Approximate values from a learned model for real and hypothetical materials (not first-principles results).

tungsten(110)–zinc blende-structured silicon carbide (110) interface | ML-r2SCAN+rVV10 with HSE06 band edges | Schottky barrier height for electrons 0.5 eV
amorphous Hf0.62Ba0.38OxNy (N/(N+O) = 0.65) | ML-r2SCAN with HSE06's shift (remark: a learned potential made the glass; this method failed a lab check) | estimated optical band gap (Tauc) 2.8 eV
B2 Mg1 Se6 Sr2 (C2/m) | ML-r2SCAN meta-GGA | effective mass of holes 0.7 m0
hafnium(0001)–yttrium disilicate (110) interface | ML-r2SCAN+rVV10 with HSE06 band edges | Schottky barrier height for electrons 1.6 eV
junction between AlGaSb (Al content 12.5%) and InAlSb (In content 68.75%) grown on InP(001) | ML-HSE06 with spin–orbit coupling (remark: this method failed a lab check) | CBM of the second layer relative to the first layer -0.2 eV
Pd5 Ti1 Zn4 (Cmmm), (131) slab | ML-r2SCAN meta-GGA | specific surface energy 1.4 J/m2
N1 Sc2 Zn2 (R-3m) | ML-r2SCAN+rVV10 | shear elastic modulus 50 GPa
Au2 Ba1 Te2 (I41/amd) | ML-r2SCAN+rVV10 (remark: without LO-TO splitting) | maximum zone-center phonon frequency (no LO-TO splitting) 197 cm^-1
Pd1 Sc1 Zn1 (Cmmm) | ML-r2SCAN+rVV10, from the Fermi surface | average plasma frequency ωp 4.8 eV
AlGaN2(0001)–purple plague interface | ML-r2SCAN with HSE06 band edges (remark: this method failed a lab check) | Schottky barrier height for electrons 1.2 eV
Pd(111) on Ta3N5(110) (pseudobrookite structure) | ML-r2SCAN+rVV10 with HSE06 band edges | Schottky barrier height for electrons 0.8 eV
HoRu2Ge2 (I4/mmm) | ML-r2SCAN meta-GGA | shear elastic modulus 66 GPa